# Estimates from a network trained on simulations

| compound | symmetry | case | method | remark | result |
|---|---|---|---|---|---|
| hafnium zirconium silicon aluminum oxide glass (Hf$_{0.77}$Zr$_{0.08}$Si$_{0.08}$Al$_{0.07}$O$_{1.965}$) | - | - | ML-r²SCAN+rVV10 | a learned potential made the glass | mass per unit volume 8.29 g/cm^3 |
| tungsten diboride | #59 | - | ML-r²SCAN | - | predicted VBM–CBM gap 0.00 eV |
| Pt (111) coating on orthorhombic perovskite-structured YAlO$_{3}$ (001) | - | - | ML-r²SCAN+rVV10 with HSE06 band edges | - | n-SBH 4.23 eV |
| Li$_{2}$SrMg(PO$_{4}$)$_{2}$ | #15 | T = 300 K | ML-r²SCAN | - | lattice thermal conductivity without isotope scattering 2.82 W/(m·K) |
| Rh$_{3}$Te$_{2}$/GaSb (110) metal-semiconductor junction | - | - | ML-r²SCAN | - | areal energy density of the interface 0.09 J m-2 |
| InIrBr$_{6}$ | #5 | - | ML-DD-r²SCANH with spin-orbit coupling | - | predicted VBM–CBM gap 3.64 eV |
| R-3 BiI3(0001) on P4/mmm CoPt(101) | - | - | ML-r²SCAN+rVV10 | this method failed a lab check | work of interfacial separation 0.86 J m-2 |
| zirconium gallium oxide glass (Zr$_{0.84}$Ga$_{0.16}$O$_{1.92}$) | - | - | ML-r²SCAN | a learned potential made the glass | low-frequency dielectric constant 22.0 |